Estimates, from a fitted model

Columns: ML-estimated melting point [K]; ML-estimated thermal conductivity [W/(m K)]; ML-estimated enthalpy of formation [eV atom⁻¹]; ML-estimated average atomic volume [Å³ per atom]
Be2Sb2Sr 1512 6.7 -0.46 23.3
NCl3 192 1.58 0.09 25.0
B3Mo5 2670 40.5 -0.39 11.59
BiRb9Te6 1004 0.53 -1.02 44.5
titanium(IV) nitride (Ti3N4) 2238 7.1 -1.55 9.56
Hf2I17Tb3 972 0.55 -1.32 40.6
Gd0.95Pr0.05 [P63/mmc] 1458 6.3 -0.08 33.1
LaSi3PO10 1574 3.52 -3.20 13.01
FeLa6 912 1.66 -0.03 33.5
Er26P9Ru8 1611 1.47 -0.94 22.1
In9Os8Tm26 [P4/mbm] 1576 2.75 -0.53 24.3
F3N 76.7 2.02 -0.56 15.70
Ag2Ga 790 68 -0.05 16.64
In3SSeY2 1514 17.5 -1.21 24.6
O3Ta2 2340 7.1 -2.59 12.56
Cu8Ga9Gd26 1141 4.96 -0.42 25.3